# Estimates from a network trained on simulations for real and hypothetical materials (not first-principles results)

We ran ML-DFT (r2SCAN) on Na2Si2Te4Se in C2/m and found that its electronic contribution to the dielectric constant from r2SCAN is 6.1.
We ran ML-hybrid DFT (HSE06) on La2ZrS5 in Pnma and found that its optical dielectric constant is 7.6.
We ran ML-DFT (r2SCAN) on monoclinic Y4Si3O12 in Pc and found that its electronic contribution to the dielectric constant from r2SCAN is 3.3.
We ran ML-DFT (r2SCAN) on tetragonal NaBa4Be2Ti2B6S18ICl2 in P4_2nm and found that its electronic contribution to the dielectric constant from r2SCAN is 4.6.
We ran ML-hybrid DFT (HSE06) on SrAgScF6 in P-31c and found that its optical dielectric constant is 2.1.
When monoclinic K2CrS3 in C2/c is calculated with ML-r2SCAN and r2SCAN+rVV10, the optical dielectric constant is 5.7.
When monoclinic Ba6La2In4O15 in Cc is calculated with ML-DFT (r2SCAN), the optical dielectric constant is 4.1.
When Cs2Ag2GeS4 in Fddd is calculated with ML-DFT (r2SCAN), the electronic contribution to the dielectric constant from r2SCAN is 4.4.
When triclinic Cs2NaIrF6 in P-1 is calculated with ML-DFT (r2SCAN), the optical dielectric constant is 2.4.
We ran ML-hybrid DFT (HSE06) on monoclinic NaV(SO4)F2 in P2_1/c and found that its optical dielectric constant is 2.5.
We ran ML-DFT (r2SCAN) on orthorhombic AgV3O8 in Ibam and found that its optical dielectric constant is 6.3.
We ran ML-hybrid DFT (HSE06) on triclinic Bi4Zr3O12 in P1 and found that its optical dielectric constant is 5.2.
We ran ML-DFT (r2SCAN) on monoclinic Li5AlSe4 in P2_1/m and found that its electronic contribution to the dielectric constant from r2SCAN is 4.4.
We ran ML-hybrid DFT (HSE06) on La2HoRe3C3O21 in P21/m and found that its optical dielectric constant is 3.0.
We ran ML-hybrid DFT (HSE06) on IrAsS in P213 and found that its optical dielectric constant is 13.
When hexagonal RbVCl3 in P6_3/mmc is calculated with ML-hybrid DFT (HSE06), the optical dielectric constant is 2.9.